Approximate values: calculated results with some random noise added.

If approximate DFT-r2SCAN is used for Nb3Ti on amorphous ZrO2 (remark: a learned potential made the glass), the resulting unrelaxed work of separation is 3.52 J/m².
Based on approximate DFT-r2SCAN, the unrelaxed work of separation for crystalline Nb3YN4 on amorphous ZrO2 with 7 O/nm² between them (remark: a learned potential made the glass) is estimated at about 4.55 J/m².
According to approximate DFT-HSE06, the top of the highest hop in which the guest moves for B-vacancy-assisted migration of B-site In in zinc-blende BN (F-43m, q = -3) equals 0.11 eV.
Question: For an In–O defect pair (In(Ge)–Oᵢ) in diamond-cubic Ge, what is the binding energy (positive if they attract) (between neutral defects) in approximate DFT-HSE06? Answer: about -0.33 eV.
According to approximate DFT-HSE06, the metastable transition level below conduction band (+8/+7) for C on O's site next to Mo on In's site in bixbyite In2O3 (Ia-3) (remark: the host may rearrange around C_O–Mo_In(+8); C_O–Mo_In(+8) may not be converged; a level of C_O–Mo_In may be missing) equals about 2.12 eV.
